## Zr3ScC2Te2 (No. 107)
ML-r2SCAN meta-GGA results
plasma frequency: 3.21 eV

## Al2Na7Sb5 (No. 11)
ML-HSE06 hybrid DFT results
predicted band gap: 0.84 eV

## SnIn2S (No. 122)
ML-DFT (PBEsol) results
bulk modulus B: 42.9 GPa

## HfSn in contact with GaAs(110)
ML-r2SCAN with HSE06 band edges results
remark: this method failed a lab check
n-type barrier height: 0.50 eV

## Hg3CuSr2O6 (No. 12), H interstitial defect
an ML model of the study of a defect (r2SCAN, against HSE06's band edges) results
remark: further charges may be stable
defect formation energy for a midgap Fermi level, minimized over the allowed atomic chemical potentials: 0.77 eV

## Pd13Fe3 (No. 161), palladium–iron anti-site defect pair, charge: 0
ML-r2SCAN meta-GGA results
formation energy of a close antisite pair: 0.08 eV

## junction between In0.875Al0.125P and Al0.5Ga0.5As, coherently strained to (001)-oriented InP
ML-HSE06 + spin-orbit coupling results
remark: this method failed a lab check
CBO (Al0.5Ga0.5As − In0.875Al0.125P): 0.24 eV

## Si–Al–Ta–O glass (14.1 at.% Si, 13.4 at.% Al, 6.9 at.% Ta and 65.6 at.% O)
ML-r2SCAN meta-GGA results
remark: a learned potential made the glass
per-atom formation energy: -2.98 eV atom⁻¹